Estimated by a model fitted to DFT

We ran ML-HSE06 on a defect pair of zinc-site magnesium and zinc-site zirconium in Te1 Zn1 (F-43m) (remark: shallow levels aren't counted) and found that its (+2/0) level relative to the valence band maximum is 1.28 eV.

When a defect pair of phosphorus on a lattice site and scandium on a lattice site in cubic diamond (C) is calculated with ML-predicted HSE06 (remark: shallow levels aren't counted), the (+2/+1) level relative to the valence band maximum is 0.53 eV.

We ran ML-predicted HSE06 on Al on Y's site next to C on O's site in cubic Y2O3 (Ia-3) (remark: shallow levels aren't counted) and found that its (+1/0) level relative to the valence band maximum is 3.51 eV.

We ran surrogate HSE06 on a defect pair of silicon-site magnesium and a nitrogen interstitial in low quartz (SiO₂) (remark: shallow levels aren't counted) and found that its (0/-1) level relative to the valence band maximum is 3.01 eV.

We ran ML-predicted HSE06 on a defect pair of silicon-site magnesium and hafnium-site sodium in hafnon (HfSiO₄) (remark: shallow levels aren't counted) and found that its (+2/+1) level relative to the valence band maximum is 0.02 eV.

When a defect pair of aluminum-site calcium and a nickel interstitial in α-Al₂O₃ is calculated with ML-predicted HSE06 (remark: shallow levels aren't counted), the (-1/-2) level relative to the valence band maximum is 8.09 eV.

When a defect pair of silver on a lattice site and gallium on a lattice site in Si-I is calculated with ML-estimated HSE06 (remark: shallow levels aren't counted), the (+1/0) level relative to the valence band maximum is 0.12 eV.

We ran ML-predicted HSE06 on a defect pair of silicon-site indium and carbon-site sulfur in 4H-SiC (P6₃mc) (remark: shallow levels aren't counted) and found that its (0/-1) level relative to the valence band maximum is 3.11 eV.

When Li on In's site next to Lu on In's site in bixbyite In2O3 (Ia-3) is calculated with ML-estimated HSE06 (remark: shallow levels aren't counted), the (-1/-2) level relative to the valence band maximum is 1.32 eV.

When a defect pair of zinc-site tantalum and interstitial zinc in B4 ZnO is calculated with ML-predicted HSE06 (remark: shallow levels aren't counted), the (+5/+4) level relative to the valence band maximum is 1.13 eV.

When In on Hf's site next to interstitial C in monoclinic HfO2 (P21/c) is calculated with ML-predicted HSE06 (remark: shallow levels aren't counted), the (-3/-4) level relative to the valence band maximum is 5.52 eV.

When a defect pair of hafnium-site silver and zirconium-site boron in Hf1 O4 Zr1 (Pc) (ordered alloy structure) is calculated with surrogate HSE06 (remark: shallow levels aren't counted), the (-1/-2) level relative to the valence band maximum is 1.43 eV.

When a defect pair of silicon-site arsenic and silicon-site scandium in sinoite (Si₂N₂O) is calculated with ML-estimated HSE06 (remark: shallow levels aren't counted), the (+1/0) level relative to the valence band maximum is 0.36 eV.

We ran ML-predicted HSE06 on interstitial H next to interstitial Li in wurtzite GaN (P63mc) (remark: shallow levels aren't counted) and found that its (+2/0) level relative to the valence band maximum is 2.21 eV.

When a defect pair of zirconium-site iron and zirconium-site scandium in monoclinic ZrO₂ (P2₁/c) is calculated with ML-estimated HSE06 (remark: shallow levels aren't counted), the (-2/-3) level relative to the valence band maximum is 3.55 eV.

We ran surrogate HSE06 on a defect pair of calcium-site indium and a hydrogen interstitial in alpha-CaF₂ (remark: shallow levels aren't counted) and found that its (0/-2) level relative to the valence band maximum is 8.58 eV.

We ran ML-HSE06 on a defect pair of boron-site potassium and boron-site silicon in B1 N1 (F-43m) (remark: shallow levels aren't counted) and found that its (+1/0) level relative to the valence band maximum is 1.56 eV.

We ran estimated HSE06 on a defect pair of an arsenic antisite on the gallium site and gallium-site niobium in zinc-blende GaAs (remark: shallow levels aren't counted) and found that its (+1/0) level relative to the valence band maximum is 0.79 eV.

When a defect pair of zirconium-site sodium and zirconium-site titanium in zircon (ZrSiO₄) is calculated with surrogate HSE06 (remark: shallow levels aren't counted), the (0/-1) level relative to the valence band maximum is 0.73 eV.

When a defect pair of silicon-site zirconium and a manganese interstitial in β-Si₃N₄ is calculated with ML-predicted HSE06 (remark: shallow levels aren't counted), the (0/-1) level relative to the valence band maximum is 4.12 eV.

We ran surrogate HSE06 on Ba on Ga's site next to Ti on Ga's site in β-Ga2O3 (C2/m) (remark: shallow levels aren't counted) and found that its (+1/0) level relative to the valence band maximum is 0.93 eV.

We ran ML-predicted HSE06 on F on S's site next to interstitial Cr in 2H-WS2 (P63/mmc) (remark: shallow levels aren't counted) and found that its (+1/0) level relative to the valence band maximum is 1.23 eV.

When Al on W's site next to Hf on W's site in 2H-WSe2 (P63/mmc) is calculated with ML-HSE06 (remark: shallow levels aren't counted), the (-2/-3) level relative to the valence band maximum is 1.06 eV.

When a defect pair of oxygen-site carbon and oxygen-site nitrogen in hexagonal La₂O₃ (P-3m1) is calculated with ML-predicted HSE06 (remark: shallow levels aren't counted), the (+5/+3) level relative to the valence band maximum is 2.54 eV.